Estimates, from a fitted model

# ML-estimated heat conductivity [W/(m K)]; ML-estimated melting point [K]; ML-estimated bulk modulus K [GPa]; ML-estimated Debye temperature [kelvin]
Zr₅.₉₅Cr₀.₃₄Nb₀.₅₁Te₂.₂ (P-62m) | 4.67, 1961, 113, 274
Rb2AgBiBr6 | 0.366, 782, 23.4, 139
CuPSe2 | 2.15, 767, 46.3, 240
Re3O4Cl | 5.2, 1351, 52, 238
Ca₂MnH₄(SeO₅)₂ | 1.54, 926, 52, 375
Tm₀.₉₆Se₀.₁Te₀.₉ | 8.2, 2055, 68, 186
K₂HfAg₂S₄ | 0.67, 1243, 28.3, 195
Ho3FeS6 | 1.56, 1763, 77, 282
Pb₀.₉Sr₀.₁Se | 1.03, 1317, 51, 174
Sc0.9Yb1.1Si2O7 | 4.70, 2175, 157, 550
Ga₀.₀₄Ge₀.₉₆ | 10.8, 866, 69, 339
TlBr3 (R-3) | 0.420, 430, 12.8, 105
Sr0.999Pr0.001F2.001 | 7.5, 1760, 70, 381
Cd₂Si | 7.4, 854, 63, 273
TmScBi | 10.5, 1980, 66, 221
SrSm₂FeS₅ | 1.03, 1669, 70, 286
MnRhS₃ | 3.39, 1317, 89, 337
Zr0.54Fe0.46O1.926 | 5.6, 1888, 181, 537
La₂Zr₂Te₇ | 0.71, 1595, 44.7, 194
Al₀.₇₇B₀.₂₃N | 15.9, 2114, 223, 976
KAsS₂ | 1.51, 690, 15.2, 188
Mg₄ErB₃O₁₀ | 3.46, 1673, 139, 628
CdAg₂I₄ | 0.328, 620, 12.9, 91.0
Cs₄Ca₃Pb₂O₉ | 1.45, 1449, 60, 254
CaEu5Cd2Sn2As8 | 1.19, 1402, 52, 222
TmI₂Sn | 1.59, 1047, 24.1, 142
CdTiSe₃ | 0.90, 1187, 53, 209
CoAs₂P | 15.2, 1321, 137, 462
NbTe₂Tl | 4.22, 1280, 42.6, 140
ZnCl | 2.77, 563, 18.0, 183
Rh₃Ge | 12.2, 1650, 240, 343